About these data: all values are estimated by a machine-learned model of the named method and are neither calculated nor measured. Some random noise has been added.

Q: What is the ML-HSE06 overall cluster binding energy (all species neutral, positive when more stable than the fully separated parts) for a single BPV defect in diamond cubic Si (Fd-3m)? A: 2.33 eV.
For reference, the ML-HSE06 interstitial trapping energy (energy before capture minus energy after, neutral charge states throughout) for the S3V cluster in Si with the scandium interstitial attached is 2.4 eV.
According to ML-HSE06, the association energy (neutral defects, positive means attraction) for interstitial Ag next to interstitial Au in diamond-cubic Ge (Fd-3m) equals 0.9 eV.
The short answer is that the ML-HSE06 complex binding energy for neutral defects (> 0 is attractive) for an yttrium-for-silicon substitution next to silver at an interstitial site in zinc-blende SiGe (ordered alloy structure) is about 2.7 eV.
Note that the ML-HSE06 neutral-interstitial binding energy for tantalum at an interstitial site attached to a complex of one vacancy and one Mg on adjoining lattice sites in α-Ge is 2.7 eV.
Modelling a monovacancy with three Se and one Al substituted in its first shell in Ge with ML-HSE06, one finds that the total complex binding energy (summed formation energies of the neutral constituents minus that of the neutral cluster) is about 6.9 eV.
Using ML-HSE06, we find that the complex binding energy (positive if bound) for neutral pair from neutral constituents for the In–Re complex (In_Si–Re_Ge) in zinc-blende Si₀.₅Ge₀.₅ (modeled as an ordered alloy) is 0.0 eV.
The ML-HSE06 functional places the neutral-interstitial binding energy for Si containing the lithium interstitial attached to a single N2V defect at 2.0 eV.
[ML-HSE06] The total complex binding energy (summed formation energies of the neutral constituents minus that of the neutral cluster) for the vacancy-centred SGa3V cluster in Si is about 6.2 eV.
Result for a complex of vanadium replacing Si and the Au interstitial in zinc-blende Si0.5Ge0.5 (atomically ordered alloy), ML-HSE06 level, pairing energy (> 0 is attractive) for neutral pair from neutral constituents: 1.4 eV.
We report the ML-HSE06 binding energy (positive if they attract) (between neutral defects) for a Ni substitutional paired with B at an interstitial site in Si (elemental silicon) as about 3.8 eV.
For the cluster binding energy (isolated neutral vacancy and dopants minus the neutral cluster) for the vacancy-dopant cluster AlGa3V in diamond cubic elemental silicon (Fd-3m, No. 227), the ML-HSE06 value is 5.1 eV.
The table lists the ML-HSE06 total cluster binding energy for a vacancy decorated with one N and two In on adjacent substitutional sites in Si-I (remark: all defects neutral) as 6.02 eV.
Question: For the SnBV complex in diamond cubic Si (Fd-3m) (remark: all defects neutral), what is the overall binding energy in ML-HSE06? Answer: 1.7 eV.
This section concerns an extra scandium atom between lattice sites bound to a cluster of one Zn substituted next to a vacancy in diamond cubic elemental silicon (Fd-3m, cubic), whose trap binding energy (last interstitial only, all species neutral, positive if trapped) in ML-HSE06 is about 3.64 eV.
The complex binding energy (> 0 is attractive) for neutral defects obtained with ML-HSE06 for the Mn_Ge–W_Si complex in zincblende SiGe (ordered alloy) is 1.73 eV.
The ML-HSE06 value of the binding energy (positive if they attract) (between neutral defects) for Br on Si's site next to Te on Si's site in diamond cubic Si (Fd-3m) is about 2.03 eV.
